Estimated by a model fitted to DFT

* R-3m Bi3Se4(0001) on P-3m1 ZrS2(0001): ML-estimated r²SCAN+rVV10 (remark: this method failed a lab check: work of separation) work of separation 0.27 J/m2
* hexagonal Ti(10-11) on top of orthorhombic Pd7Se4(010): ML-estimated r²SCAN+rVV10 work of separation 4.17 J/m2